{"compound": "NaSr₂BiO₅", "space_group": "Immm", "method": "ML-DFT-r2SCAN", "E_coh with spin-orbit coupling [eV per atom]": 4.34}
{"compound": "MgZrTiAg₃", "space_group": "P4mm", "method": "ML-DFT-r2SCAN", "cohesive energy [eV per atom]": 3.53}
{"compound": "Ba₁₁Si₃P₉", "space_group": "R3̄", "method": "ML-r2SCAN+rVV10", "me* in the ab plane [m_e]": 2.88}
{"compound": "Zr₂BiSb", "space_group": "R3̄m", "method": "ML-r2SCAN+rVV10", "R at λ = 450 nm [%]": 45.8}
{"compound": "Bi2Lu4S9", "space_group": "P21/m", "method": "ML-r2SCAN+rVV10", "E_ZPE [meV per atom]": 32.8}
{"compound": "Cu₂MgSiS₄", "space_group": "I4̄2m", "method": "ML-DFT-r2SCAN", "average LO phonon energy [meV]": 48.0}
{"compound": "BaSn₄", "space_group": "Cmcm", "method": "ML-DFT-r2SCAN", "transverse wave speed cT [km/s]": 1.65}
{"compound": "LuTlGeSI4", "space_group": "Pm", "method": "ML-r2SCAN+rVV10", "volume [A^3/atom]": 35.7}
{"compound": "film of tetragonal FeF₂ (110) on ferroelectric orthorhombic HfO₂ (110)", "method": "ML-r2SCAN+rVV10 with HSE06 band edges", "conduction band offset of FeF₂ with respect to HfO₂ [eV]": -0.08}
{"compound": "K₃Co₂P₃", "space_group": "P2₁/m", "method": "ML-DFT-r2SCAN", "⟨ε2^inter⟩ (800–2500 nm)": 10.3}
{"compound": "Ba₂ZrSeS₃", "space_group": "Immm", "method": "ML-r2SCAN+rVV10 shifted to the HSE06 gap", "RI at 589 nm": 2.96}
{"compound": "a-Y₀.₆₅Zr₀.₂₂Nb₀.₀₈Zn₀.₀₅O₁.₆₆₅", "method": "ML-r2SCAN with HSE06's shift", "remark": "a learned potential made the glass; this method failed a lab check", "refractive index at a wavelength of 633 nm": 2.062}